Surrogate-model predictions

* α-quartz silicon dioxide, Cu-N pair (Cu_i–N_O): ML-hybrid DFT (HSE06) E_bind (> 0 is attractive) for N_O⁰ + Cu_i⁺ ⇌ (N_O-Cu_i)⁺ 1.33 eV
* beta-gallium(III) oxide, Ti-Fe pair (Ti_Ga–Fe_Ga): ML-hybrid DFT (HSE06) E_bind (> 0 is attractive) for Fe_Ga⁺ + Ti_Ga⁺ ⇌ (Fe_Ga-Ti_Ga)²⁺ -0.23 eV
* bixbyite indium(III) oxide in Ia-3, Na-Mg pair (Na_i–Mg_In): ML-predicted hybrid DFT (HSE06) E_bind (> 0 is attractive) for Mg_In⁰ + Na_i⁺ ⇌ (Mg_In-Na_i)⁺ 0.26 eV
* 3C-silicon carbide in F-43m, Re-Re pair (Re_Si–Re_Si): ML-estimated hybrid DFT (HSE06) E_bind (> 0 is attractive) for Fermi level at the conduction band minimum 0.96 eV
* silicon-I, Cr-Zr pair (Cr_i–Zr_Si): ML-hybrid DFT (HSE06) E_bind (> 0 is attractive) for neutral pair from neutral constituents 0.32 eV
* m-hafnia, Li-As pair (Li_i–As_Hf): ML-hybrid DFT (HSE06) E_bind (> 0 is attractive) for As_Hf⁺ + Li_i⁺ ⇌ (As_Hf-Li_i)²⁺ 0.25 eV
* w-aluminum nitride, Be-As pair (Be_i–As_N): ML-estimated hybrid DFT (HSE06) E_bind (> 0 is attractive) for As_N⁰ + Be_i²⁺ ⇌ (As_N-Be_i)²⁺ 0.39 eV
* 2H-WSe2 in P63/mmc, In on W's site next to Mo on W's site: ML-hybrid DFT (HSE06) E_bind (> 0 is attractive) for neutral pair from neutral constituents -0.03 eV
* gallium(III) nitride (GaN) in P6_3mc, diffusion of N-site Cl via N vacancies, wurtzite, +1 charge state: ML-predicted DFT (r2SCAN) migration barrier 4.35 eV
* rutile germania in P4_2/mnm, Ga-C pair (Ga_Ge–C_O): ML-estimated hybrid DFT (HSE06) E_bind (> 0 is attractive) for C_O⁻ + Ga_Ge⁻ ⇌ (C_O-Ga_Ge)²⁻ -0.7 eV
* sinoite (disilicon dinitride oxide), Y-Mg pair (Y_Si–Mg_Si): ML-predicted hybrid DFT (HSE06) (remark: shallow levels aren't counted) trap depth E_c − E_t (2−/3−) 3.28 eV
* corundum (aluminum oxide), Li-Cl pair (Li_Al–Cl_O): ML-estimated hybrid DFT (HSE06) E_bind (> 0 is attractive) for Cl_O⁺ + Li_Al⁰ ⇌ (Cl_O-Li_Al)⁺ 1.72 eV
* B4 zinc(II) oxide, Cu-Na pair (Cu_i–Na_Zn): ML-predicted hybrid DFT (HSE06) E_bind (> 0 is attractive) for Na_Zn⁻ + Cu_i⁺ ⇌ (Na_Zn-Cu_i)⁰ 0.87 eV
* B3 aluminum arsenide, F-Al pair (F_As–Al_As): ML-predicted hybrid DFT (HSE06) E_bind (> 0 is attractive) for neutral pair from neutral constituents 1.35 eV
* yttria (Y2O3) in Ia-3, migration of the Se interstitial, bixbyite, neutral: ML-estimated DFT (r2SCAN) migration barrier 1.1 eV
* m-zirconium dioxide, Ge-Fe pair (Ge_Zr–Fe_Zr): ML-predicted hybrid DFT (HSE06) E_bind (> 0 is attractive) for Fermi level at the conduction band minimum -0.46 eV
* carbon (C) in Fd-3m, Cu-N pair (Cu_i–N_C): ML-hybrid DFT (HSE06) E_bind (> 0 is attractive) for N_C⁰ + Cu_i⁰ ⇌ (N_C-Cu_i)⁰ 3.09 eV
* zinc-blende GaAs in F-43m, Ga on As's site next to interstitial Na: ML-estimated hybrid DFT (HSE06) E_bind (> 0 is attractive) for Ga_As⁰ + Na_i⁺ ⇌ (Ga_As-Na_i)⁺ 0.27 eV
* rutile stannic oxide in P4_2/mnm, Cu-Ca pair (Cu_i–Ca_Sn): surrogate hybrid DFT (HSE06) E_bind (> 0 is attractive) for neutral pair from neutral constituents 4.82 eV
* HfZrO4 in Pc, Mn migration by the interstitial mechanism, ordered ferroelectric, charge +3: ML-estimated hybrid DFT (HSE06) migration barrier 2.19 eV
* molybdenite (molybdenum disulphide) in P6_3/mmc, Cr-Ta pair (Cr_i–Ta_Mo): estimated hybrid DFT (HSE06) E_bind (> 0 is attractive) for Fermi level in the middle of the gap 1.01 eV
* alpha-stannous oxide in P4/nmm, vacancy-La pair (V_Sn–La_Sn): estimated hybrid DFT (HSE06) E_bind (> 0 is attractive) for Fermi level at the valence band maximum 1.12 eV
* rutile (titania), Hf-Ga pair (Hf_Ti–Ga_Ti): surrogate hybrid DFT (HSE06) (remark: shallow levels aren't counted) trap level E_t − E_v (+/0) 0.29 eV
* periclase (magnesia), S-Al pair (S_O–Al_Mg): surrogate hybrid DFT (HSE06) E_bind (> 0 is attractive) for Al_Mg⁺ + S_O²⁺ ⇌ (Al_Mg-S_O)³⁺ -0.57 eV